Surrogate-model predictions

## MgNb2O6(100) on an InF3(01-12) substrate
estimated r2SCAN+rVV10 results
interfacial work of separation: 1.03 J m-2

## Sr3Ti2O7(001) on an InSbS3(001) substrate
estimated r2SCAN+rVV10 results
interfacial work of separation: 0.43 J m-2

## trigonal La2O3(0001) on a K2PtCl6(111) substrate
estimated r2SCAN+rVV10 results
interfacial work of separation: 0.77 J m-2

## Ir2Si(001) on an YScO3(100) substrate
estimated r2SCAN+rVV10 results
remark: this method failed a lab check: work of separation
interfacial work of separation: 1.99 J m-2

## Pm-3m PrB6(111) on P63/mmc Zr3Al3C5(0001)
estimated r2SCAN+rVV10 results
interfacial work of separation: 2.37 J m-2

## CuPd(110)–VSi-terminated V3Si(001) (A15 structure) interface
estimated r2SCAN+rVV10 results
remark: this method has passed no lab check, and failed one on pairs that react
interfacial work of separation: 4.25 J m-2

## Ti2AlN(0001) on a Ru4Si3(001) substrate
estimated r2SCAN+rVV10 results
interfacial work of separation: 5.08 J m-2

## P-3m1 PtSe2(0001) on Fm-3m InTe(111)
estimated r2SCAN+rVV10 results
interfacial work of separation: 0.48 J m-2

## P-3m1 Co2AlSi2(0001) on Pnma Ca3SiO(110)
estimated r2SCAN+rVV10 results
remark: this method failed a lab check: work of separation
interfacial work of separation: 1.95 J m-2

## Nb3Au(111) on a Sb(0001) substrate
estimated r2SCAN+rVV10 results
interfacial work of separation: 2.41 J m-2

## PtGe2(110) on a TiAlN2(001) [rock salt (100)] substrate
estimated r2SCAN+rVV10 results
interfacial work of separation: 1.75 J m-2

## MoGe2(101) on a tetragonal ZrO2(001) substrate
estimated r2SCAN+rVV10 results
remark: this method failed a lab check: work of separation
interfacial work of separation: 1.21 J m-2

## Pt2Si3(0001) on a SiTe2(0001) substrate
estimated r2SCAN+rVV10 results
interfacial work of separation: 1.84 J m-2

## Fe(100) on a BaZnOS(110) substrate
estimated r2SCAN+rVV10 results
remark: this method failed a lab check: work of separation
interfacial work of separation: 1.63 J m-2

## Gd3NbO7(100) on an InAs(110) substrate
estimated r2SCAN+rVV10 results
interfacial work of separation: 1.04 J m-2

## TaRu(110) on a Nb21S8(100) substrate
estimated r2SCAN+rVV10 results
interfacial work of separation: 4.02 J m-2

## Y2Ge2O7(001) on a LuN(100) substrate
estimated r2SCAN+rVV10 results
interfacial work of separation: 1.39 J m-2

## LaMg2(110) on a Pd2Si(10-10) substrate
estimated r2SCAN+rVV10 results
interfacial work of separation: 2.88 J m-2

## Y2BiO2(001) on a Na3OCl(100) substrate
estimated r2SCAN+rVV10 results
remark: this method failed a lab check: work of separation
interfacial work of separation: 1.3 J m-2

## Mg(0001) on a CaAgAs(10-10) substrate
estimated r2SCAN+rVV10 results
remark: this method failed a lab check: work of separation
interfacial work of separation: 1.62 J m-2

## NiSi2(110) on a HfO2(010) (Pbca) substrate
estimated r2SCAN+rVV10 results
remark: this method failed a lab check: work of separation
interfacial work of separation: 1.06 J m-2

## Nb3Si2(110) on a PtAl(110) substrate
estimated r2SCAN+rVV10 results
interfacial work of separation: 4.35 J m-2

## TaS3(10-1) on a ScAlN2(010) [wurtzite (10-10)] substrate
estimated r2SCAN+rVV10 results
remark: this method failed a lab check: work of separation
interfacial work of separation: 1.32 J m-2

## Rh(110) on an AlAs(110) substrate
estimated r2SCAN+rVV10 results
remark: this method failed a lab check: work of separation
interfacial work of separation: 3.17 J m-2